Estimated by a model fitted to DFT

We ran estimated r²SCAN+rVV10 on α-B6O (01-12) grown on cubic RbI (100) and found that its work of separation (WoS) is 0.56 J/m².

We ran estimated r²SCAN+rVV10 on tetragonal TiSb2 (101) grown on hexagonal LaZn5 (10-10) and found that its work of separation (WoS) is 2.12 J/m².

When P63/mmc Zr(10-11) on P21/c MoO2(10-1) is calculated with estimated r²SCAN+rVV10, the work of separation (WoS) is 4.25 J/m².

We ran estimated r²SCAN+rVV10 on C49 ZrSi2 (001) grown on hexagonal LaCu2 (0001) and found that its work of separation (WoS) is 2.88 J/m².

We ran estimated r²SCAN+rVV10 on rhombohedral PdCoO2 (0001) grown on cubic GaSb (110) (remark: this method failed a lab check: work of separation) and found that its work of separation (WoS) is 3.07 J/m².

When orthorhombic CoB (110) grown on tetragonal Ba2ZrO4 (001) is calculated with estimated r²SCAN+rVV10 (remark: this method failed a lab check: work of separation), the work of separation (WoS) is 1.11 J/m².

We ran estimated r²SCAN+rVV10 on tetragonal W5Si3 (100) grown on tetragonal TiAl (101) and found that its work of separation (WoS) is 3.05 J/m².

When tetragonal Ti5Si4 (101) grown on B2 TiRe (100) is calculated with estimated r²SCAN+rVV10, the work of separation (WoS) is 5.82 J/m².

We ran estimated r²SCAN+rVV10 on cubic FeSi (100) grown on cubic GeTe (100) and found that its work of separation (WoS) is 2.25 J/m².

When Fm-3m Cu(111) on Pnma MgB4(101) is calculated with estimated r²SCAN+rVV10 (remark: this method failed a lab check: work of separation), the work of separation (WoS) is 2.41 J/m².

We ran estimated r²SCAN+rVV10 on Pm-3m NbIr3(111) on Fd-3m ZrMo2(111) and found that its work of separation (WoS) is 5.85 J/m².

We ran estimated r²SCAN+rVV10 on CrB-type NiB (010) grown on orthorhombic CuTe (001) and found that its work of separation (WoS) is 0.76 J/m².

When bct Pa (110) grown on tetragonal Fe2B (001) is calculated with estimated r²SCAN+rVV10, the work of separation (WoS) is 5.13 J/m².

We ran estimated r²SCAN+rVV10 on tetragonal Nb4N5 (100) grown on monoclinic Ni5Ge3 (100) and found that its work of separation (WoS) is 2.58 J/m².

When cubic YPd3 (111) grown on rhombohedral PdCoO2 (0001) is calculated with estimated r²SCAN+rVV10, the work of separation (WoS) is 4.27 J/m².

We ran estimated r²SCAN+rVV10 on α-Ta (100) grown on PbFCl-type LaSF (001) (remark: this method failed a lab check: work of separation) and found that its work of separation (WoS) is 1.79 J/m².